Machine-learning estimates for possibly hypothetical materials (not simulated directly):

Task: estimate the ML model of the study of adsorption in HSE06 (starting from r2SCAN's structures) result for a (010)-oriented surface of Li2Ti8SiGe4Ru8 (P-1).
Answer: energy of adsorption of CH3 from the Heyd–Scuseria–Ernzerhof (HSE06) functional -0.09 eV

Q: What does ML-r2SCAN+rVV10 with HSE06 band edges give for Pnma PtSi(100) on P4/nmm BaZrN2(001) (remark: this method failed a lab check)?
A: The φ_Bn is 0.29 eV.

Q: What does ML-r2SCAN+U give for CoAu(AcO3)2 (R-3)?
A: The conduction-band effective mass is 0.96 mₑ.

Task: estimate the ML-r2SCAN+rVV10 with HSE06 band edges result for zirconium nitride (100)/ML platinum disulfide (remark: this method failed a lab check).
Answer: φ_Bn 0.90 eV

Task: estimate the ML-HSE06 hybrid DFT result for a-Sr0.58Si0.33Al0.09O1.375 (remark: a learned potential made the glass).
Answer: estimated electronic gap counting tail states 4.99 eV

Q: What does ML-HSE06, on the structure from r2SCAN+U give for GaVO4 (C2/m)?
A: The ion-clamped dielectric constant from the HSE06 hybrid functional is 4.69.

Task: estimate the ML-r2SCAN+rVV10 result for a-In0.13Se0.47S0.4 (remark: a learned potential made the glass).
Answer: dens. 3.82 g/cm³

Task: estimate the ML-r2SCAN+rVV10 result for the (111) surface of NaAuSe2 (P4/mbm).
Answer: γ_surf 0.42 J/m2